Predictions of a model fitted to DFT for possibly hypothetical materials:

1. Pb2AgCsCl6 in R3: ML-r2SCAN+rVV10 shifted to the HSE06 gap efficiency of an ideal solar cell 0.5 μm thick by direct absorption 0 %